{"compound": "Fe4 Mg4 Sm3", "space_group": "Immm", "method": "ML-DFT-r2SCAN", "r2SCAN plasma frequency [eV]": 2.07}
{"compound": "ZnSb2O6(100) covered by Al(110)", "method": "ML-r²SCAN+rVV10 with HSE06 band edges", "remark": "this method failed a lab check", "n-type Schottky barrier height [eV]": -0.59}
{"compound": "CaSnSiO5", "space_group": "C2/c", "method": "ML-DFT-HSE06", "clamped-ion dielectric permittivity ε(∞)": 3.08}
{"compound": "Ag1 Ba2 Mo1 O6", "space_group": "C2/m", "method": "ML-r²SCAN and HSE06", "static dielectric constant ε_0": 34.2}
{"compound": "glassy W/Ga/Ti-doped In2O3 (5 cation % W, 5 cation % Ga and 4 cation % Ti)", "method": "ML-r²SCAN+rVV10", "remark": "a learned potential made the glass", "Young's modulus E [GPa]": 105}
{"compound": "Ba6 La2 Ni1", "space_group": "Fm-3m", "system": "(1 1 1)-oriented surface", "method": "ML-DFT-r2SCAN", "work function [eV]": 2.47}
{"compound": "Ge1 Mg1 P2", "space_group": "I-42d", "system": "Ge on the P site (GeP)", "method": "ML-DFT-HSE06", "remark": "further charges may be stable", "(0/-1) level relative to the valence band maximum [eV]": 1.06}
{"compound": "Mg2 N3 V1", "space_group": "Cmcm", "system": "(3 1 2)-oriented surface", "method": "ML-DFT-r2SCAN", "VBM depth below vacuum [eV]": 4.59}
{"compound": "Mn1 P4", "space_group": "C2/c", "system": "(0 1 0)-oriented surface, from the bulk band edges", "method": "ML-DFT-r2SCAN", "VBM depth below vacuum [eV]": 5.15}
{"compound": "La11Ga5", "space_group": "Pm-3m", "method": "ML-DFT-PBEsol", "resistivity ρ at 300 K [μΩ-cm]": 237}
{"compound": "MgGa2–SiGe(110) interface", "method": "ML-DFT-r2SCAN", "interfacial energy γ [J/m^2]": 0.69}
{"compound": "Hf5Si3–CdSe(10-10) interface", "method": "ML-DFT-r2SCAN", "interfacial energy γ [J/m^2]": 0.01}